# Predictions of a model fitted to DFT for real and hypothetical materials (not simulated directly)

[ML-r2SCAN] Na2BeTeSe4 in Pc, (010)-oriented surface: ionization energy = 5.24 eV
[ML-r²SCAN+rVV10 with HSE06 band edges] TiN(001)/Zr-terminated CaZrO3(010) (orthorhombic perovskite structure): electron injection barrier = 1.41 eV
[ML-r2SCAN] Co2In9 in P21/c: formation energy from the elements = 0.01 eV per atom
[ML-r²SCAN+rVV10] K3Rb3CaI4Br4 in P4/mmm: hole effective mass = 2.66 m₀
[ML-r2SCAN] Pt7Bi in Fm-3m, (111) surface: electron work function = 4.94 eV
[ML-r²SCAN+rVV10 with HSE06 band edges] F-43m ZnTe(111)B on R-3m Ca2PI(0001): valence band offset (ZnTe relative to Ca2PI) = 0.21 eV
[ML-HSE06 with spin–orbit coupling] Ga0.5625In0.4375As/In0.9375Al0.0625As0.8125Sb0.1875 heterostructure on a (001) InP substrate (remark: this method failed a lab check): valence band offset (In0.4375Ga0.5625As relative to In0.9375Al0.0625As0.8125Sb0.1875) = -0.34 eV
[ML-r2SCAN] Ba4Cu10SiAs in I4mm: plasma frequency = 2.76 eV
[ML-r²SCAN+rVV10] melt-quenched amorphous (ZrO2)0.92(MgO)0.08 (remark: a learned potential made the glass): density ρ = 5.39 g/cm³
[ML-r2SCAN] Cs2NaAlH6 in P-3m1: hole effective mass = 1.67 m₀
[ML-r²SCAN+rVV10] SnO monolayer/In(101): unrelaxed W_sep = 0.37 J m-2
[ML-r²SCAN, quasi-harmonic to first order] Rb7Fe14SeS22 in Cmcm: αV/3 at room temperature (r2SCAN) = 19.3 ppm/K